compound & space group & theory & largest spin moment within a sphere [μB] \\
\hline
Sr3ReO7 & Cmcm, no. 63 & ML-r²SCAN & 0.4 \\
La8Mn7FeP8C4 & P2/m, no. 10 & ML-r²SCAN & 3.0 \\
Cu4SnGe2S7 & C2, no. 5 & ML-r²SCAN & 0.4 \\
C6H8MnF8O4 & Pnnm, no. 58 & ML-r2SCAN+rVV10 & 4.2 \\
Hf5Fe6Co3S20 & Pm & ML-r²SCAN & 3.2 \\
La2CoInSe5 & R-3m, no. 166 & ML-r2SCAN+rVV10 & 2.0 \\
Rh4Cr3O8Cl2 & I4/mmm & ML-r2SCAN+U & 2.6 \\
Zr4CoBi2 & I4/mcm, no. 140 & ML-r²SCAN & 0.9 \\